Rough figures, taken from calculations and perturbed at random

Q: What does approximate HSE06 give for Si replacing a Hf atom in monoclinic HfO2?
A: The +1/0 thermodynamic level below the CBM is 4.81 eV.